# Estimates from a network trained on simulations for real and hypothetical materials

At the ML-r²SCAN, from the Fermi surface level, EuSi2H2 [P-3m1] shows an average plasma frequency of 1.1 eV.